Rough figures, taken from calculations and perturbed at random

Q: What does approximate HSE06 give for a complex of La at a site normally held by Hf and substitutional Ta on the Hf site at nearest-neighbour separation in polar orthorhombic HfO2 (remark: some electrons of La_Hf–Ta_Hf(-5) may be the host's own; La_Hf–Ta_Hf(-5) may not be converged; some electrons of La_Hf–Ta_Hf(-6) may be the host's own; La_Hf–Ta_Hf(-6) may not be converged)?
A: The E(-5/-6) − E_VBM is 5.63 eV.

Q: What does approximate HSE06 give for the P-on-Se substitution and a single P atom replacing Se side by side in bulk 2H-WSe2 (remark: P_Se–P_Se(0) has its parts in two layers; P_Se–P_Se(-1) has its parts in two layers)?
A: The 0/-1 level relative to the VBM is -0.06 eV.

Q: What does approximate HSE06 give for a nearest-neighbor pair of an O vacancy and a vacancy on the O site in HfSiO4 in I41/amd?
A: The transition level above valence band (+4/+2) is 3.22 eV.

Q: What does approximate HSE06 give for the As_Si-V_Si complex in SiGe, ordered as zinc blende (the real alloy is random) (remark: As_Si–v_Si(-1) can rearrange into a lower defect; As_Si–v_Si(-2) can rearrange into a lower defect)?
A: The thermodynamic -1/-2 level above the valence band is 0.64 eV.

Task: estimate the approximate HSE06 result for a Nb_Zr substitution paired with Y in place of one Zr atom in monoclinic ZrO2.
Answer: -1/-2 level relative to the VBM 4.27 eV

Q: What does approximate HSE06 give for one Zr atom in place of a host Si atom in the first coordination shell of the C_O substitutional defect in α-quartz SiO2 (remark: C_O–Zr_Si(-1) has rearranged away from the named sites; C_O–Zr_Si(-2) has rearranged away from the named sites)?
A: The -1/-2 level relative to the VBM is 4.8 eV.

Task: estimate the approximate HSE06 result for C in place of one O atom paired with a vacancy on the O site in bixbyite In2O3 (remark: the host may rearrange around C_O–v_O(+4)).
Answer: transition level for +4/0 relative to the VBM 2.39 eV

Q: What does approximate HSE06 give for Ga on the Mg site next to a Mg vacancy in B1 MgO?
A: The -1/-3 ionization level above the VBM is 6.43 eV.

Q: What does approximate HSE06 give for the nearest-neighbour pair of the Mg_Al substitutional defect and one Ti atom in place of a host Al atom in sapphire (Al2O3)?
A: The transition level for +1/0 relative to the VBM is 0.28 eV.

Q: What does approximate HSE06 give for a complex of an O atom occupying a N site and the N vacancy in beta-Si3N4 (remark: O_N–v_N(+4) may not be converged; at or just beyond a band edge in HSE06)?
A: The (+4/+2) level measured from the valence band maximum is -0.22 eV.

Q: What does approximate HSE06 give for the Cl-on-O substitution and Be substituting for Ga side by side in monoclinic Ga2O3?
A: The transition level above valence band (+2/+1) is 0.69 eV.

Task: estimate the approximate HSE06 result for the Ga-on-Si substitution paired with a single F interstitial at nearest-neighbour distance in 4H-SiC.
Answer: 0/-2 ionization level above the VBM 1.35 eV

Q: What does approximate HSE06 give for a nearest-neighbor pair of a H interstitial and a Li atom occupying a Ga site in wurtzite GaN?
A: The ε(+1/0) referenced to the valence band edge is 0.12 eV.

Q: What does approximate HSE06 give for substitutional Si on the Hf sublattice next to W substituting for Hf in HfZrO4 in Pc (an ordered alloy) (remark: some electrons of Si_Hf–W_Hf(-3) may be the host's own; some electrons of Si_Hf–W_Hf(-6) may be the host's own; Si_Hf–W_Hf(-6) may not be converged; the host may rearrange around Si_Hf–W_Hf(-6))?
A: The -3/-6 level relative to the VBM is 5.51 eV.

Task: estimate the approximate HSE06 result for Ag on Zn's site next to S on O's site in wurtzite ZnO.
Answer: energy of the 0/-1 transition above the valence band top 2.44 eV

Task: estimate the approximate HSE06 result for As on B's site next to As on B's site in cubic BAs in F-43m.
Answer: transition level above valence band (+2/+1) 0.5 eV

Task: estimate the approximate HSE06 result for the nearest-neighbour configuration of substitutional B on the Ge site and N on the Ge sublattice in diamond-cubic Ge in Fd-3m.
Answer: (-1/-3) level measured from the valence band maximum 0.79 eV

Task: estimate the approximate HSE06 result for O substituting for P paired with Te substituting for P at nearest-neighbour distance in zinc-blende GaP (remark: the host may rearrange around O_P–Te_P(0)).
Answer: position of the +2/0 level above the VBM 0.79 eV

Q: What does approximate HSE06 give for an extra, interstitial C atom next to interstitial H in diamond?
A: The +1/0 charge-state transition energy above the VBM is 0.89 eV.

Task: estimate the approximate HSE06 result for oxygen at a nitrogen site in sinoite (Si2N2O) (remark: some electrons of O_N(-3) may be the host's own).
Answer: -1/-3 ionization level above the VBM 6.13 eV

Task: estimate the approximate HSE06 result for a missing indium atom beside a silicon atom occupying a gallium site in CuAu-I ordered InGaAs2 (an ordered alloy) (remark: Si_Ga–v_In(+1) can rearrange into a lower defect; Si_Ga–v_In can rearrange into a lower defect; at or just beyond a band edge in HSE06).
Answer: +1/0 thermodynamic level (from VBM) 0.04 eV

Q: What does approximate HSE06 give for an As atom occupying a Si site next to a Se atom occupying a Si site in silicon (remark: at or just beyond a band edge in HSE06)?
A: The transition level for +2/+1 relative to the VBM is -0.01 eV.

Task: estimate the approximate HSE06 result for a nearest-neighbor pair of a missing Al atom and N at an O site in rhombohedral LaAlO3 in R-3c (remark: N_O–v_Al(+5) may not be converged; the host may rearrange around N_O–v_Al(+4)).
Answer: transition level above valence band (+5/+4) 0.77 eV

Q: What does approximate HSE06 give for a V_Sn vacancy in rutile SnO2 in P42/mnm (remark: the host may rearrange around v_Sn(-1); v_Sn can rearrange into a lower defect)?
A: The energy of the -1/-3 transition above the valence band top is 2.21 eV.